These calculated values have been blurred a little, so none is exact.

Density functional theory with approximate HSE puts the ΔEm for migration in the (0 0 1) plane for Hf migration by the vacancy mechanism in La2O3 (P-3m1, hexagonal, on La's site, paired with a vacancy of La, charge -2) at 1.8 eV.
Approximate r2SCAN (VASP, unrelaxed, k points: 4) E_seg relative to the bulk for the Ga dopant occupying Si site 1 in layer 4 of an amorphous Ti0.50(Si,Ge)0.50 contact to Si0.5Ge0.5 (2 Ge and 2 Si nearest neighbors, sample 14): -0.4 eV.
Checked the approximate r2SCAN+rVV10 unrelaxed separation energy per unit area for monolayer SnSe on Sb(0001) and got about 0.5 J/m^2.
Turning to He_i migration in polar orthorhombic HfO2 (charge state 0), the approximate r²SCAN migration barrier Em in the [0 0 1] direction amounts to about 1.9 eV.
In the approximate HSE description of Ge on Y's site next to a vacancy of O in cubic Y2O3 (Ia-3), the (+3/+1) level's depth below the conduction band minimum is about 2.83 eV.
The approximate r2SCAN (VASP, relaxed, cells: 2, spin orbit: False) E_seg relative to the bulk for the Sb-on-Si substitution with 3 Ti, 2 Ge and 1 Si neighbours at the a-Ti0.62(Si,Ge)0.38-on-Si0.5Ge0.5 contact (layer 1, site 1, sample 3) is -1.58 eV.
Note that the approximate r²SCAN interstitial site energy at the interface, referenced to the main interface site for an interstitial hydrogen atom at the interface of In0.5Al0.5As grown on (001)-oriented In0.5Ga0.5As (1.44×10¹⁴ per cm²) is about 0.0 eV.
Question: For Ni_i migration in rhombohedral LiTaO3 (charge state 0), what is the ΔEm for migration in the (0 0 1) plane in approximate HSE? Answer: 0.93 eV.
Estimated E(impurity in Si0.75Ge0.25) − E(impurity in Si) for In_Ge or In_Si at the Si0.75Ge0.25/Si(001) interface (1.69×10¹⁴ per cm²) (remark: the alloy is an ordered stand-in) (approximate r²SCAN): about -0.11 eV.
